Crystal	Symmetry	Method	Double refraction
trigonal Pt2MnTeO6	P31m, no. 157	ML-HSE06	0.502
orthorhombic CaRh2O4	Cmcm, no. 63	ML-HSE06	0.241
monoclinic Ca5Mg3ZrO10	P2/c, no. 13	ML-HSE06	0.018
Li2CaAlF7	Imma	ML-HSE06	0.007